{"compound": "amorphous SiO2/HfO2 with an oxide layer of 75% Rb and 25% Y", "method": "ML-r2SCAN meta-GGA", "remark": "a learned potential made the glass; this method failed a lab check; the HfO2 is largely crystalline", "threshold shift [V]": -1.736}
{"compound": "amorphous SiO2/HfO2 with an oxide layer of 75% Zr and 25% W", "method": "ML-r2SCAN meta-GGA", "remark": "a learned potential made the glass; this method failed a lab check; the HfO2 is largely crystalline", "threshold shift [V]": -0.124}
{"compound": "amorphous SiO₂/HfO₂ stack with a layer of tin oxide at a cation areal density of 10.9×10¹⁴ cm⁻²", "method": "ML-r2SCAN meta-GGA", "remark": "a learned potential made the glass; this method failed a lab check; the HfO2 is largely crystalline", "threshold shift [V]": -0.016}
{"compound": "a-SiO₂/(La,W)Ox/a-HfO₂ (interlayer with La:W = 50:50 and 10.9×10¹⁴ cations cm⁻²)", "method": "ML-r2SCAN meta-GGA", "remark": "a learned potential made the glass; this method failed a lab check; the HfO2 is largely crystalline", "threshold shift [V]": -0.418}
{"compound": "amorphous SiO₂/HfO₂ with a mixed-oxide dipole layer (75% Cs, 25% Nb)", "method": "ML-r2SCAN meta-GGA", "remark": "a learned potential made the glass; this method failed a lab check; the HfO2 is largely crystalline", "threshold shift [V]": -1.732}
{"compound": "amorphous SiO₂/HfO₂ with a mixed-oxide dipole layer (50% B, 50% Pm)", "method": "ML-r2SCAN meta-GGA", "remark": "a learned potential made the glass; this method failed a lab check; the HfO2 is largely crystalline", "threshold shift [V]": -0.371}
{"compound": "amorphous SiO2/HfO2 with an oxide layer of 50% Bi and 50% Sn, at 3.6×10¹⁴ cations/cm²", "method": "ML-r2SCAN meta-GGA", "remark": "a learned potential made the glass; this method failed a lab check; the HfO2 is largely crystalline", "threshold shift [V]": -0.371}
{"compound": "amorphous SiO₂/HfO₂ with a mixed-oxide dipole layer (75% Ba, 25% In)", "method": "ML-r2SCAN meta-GGA", "remark": "a learned potential made the glass; this method failed a lab check; the HfO2 is largely crystalline", "threshold shift [V]": -1.149}
{"compound": "amorphous SiO₂/HfO₂ with a mixed-oxide dipole layer (75% Rb, 25% Sc)", "method": "ML-r2SCAN meta-GGA", "remark": "a learned potential made the glass; this method failed a lab check; the HfO2 is largely crystalline", "threshold shift [V]": -1.669}
{"compound": "amorphous SiO2/HfO2 with an oxide layer of 75% Ge and 25% Nd", "method": "ML-r2SCAN meta-GGA", "remark": "a learned potential made the glass; this method failed a lab check; the HfO2 is largely crystalline", "threshold shift [V]": -0.201}
{"compound": "amorphous SiO2/HfO2 with an oxide layer of 75% Yb and 25% Dy", "method": "ML-r2SCAN meta-GGA", "remark": "a learned potential made the glass; this method failed a lab check; the HfO2 is largely crystalline", "threshold shift [V]": -0.300}
{"compound": "amorphous SiO₂/HfO₂ with a mixed-oxide dipole layer (50% Cs, 50% Ta)", "method": "ML-r2SCAN meta-GGA", "remark": "a learned potential made the glass; this method failed a lab check; the HfO2 is largely crystalline", "threshold shift [V]": -1.194}
{"compound": "amorphous SiO2/HfO2 with an oxide layer of 75% Li and 25% Te", "method": "ML-r2SCAN meta-GGA", "remark": "a learned potential made the glass; this method failed a lab check; the HfO2 is largely crystalline", "threshold shift [V]": -0.940}
{"compound": "amorphous SiO₂/HfO₂ with a mixed-oxide dipole layer (75% B, 25% Mo)", "method": "ML-r2SCAN meta-GGA", "remark": "a learned potential made the glass; this method failed a lab check; the HfO2 is largely crystalline", "threshold shift [V]": -0.197}
{"compound": "amorphous SiO₂/HfO₂ with a mixed-oxide dipole layer (75% Tb, 25% C)", "method": "ML-r2SCAN meta-GGA", "remark": "a learned potential made the glass; this method failed a lab check; the HfO2 is largely crystalline", "threshold shift [V]": -0.401}
{"compound": "amorphous SiO2/HfO2 with an oxide layer of 50% Ge and 50% Nd", "method": "ML-r2SCAN meta-GGA", "remark": "a learned potential made the glass; this method failed a lab check; the HfO2 is largely crystalline", "threshold shift [V]": -0.316}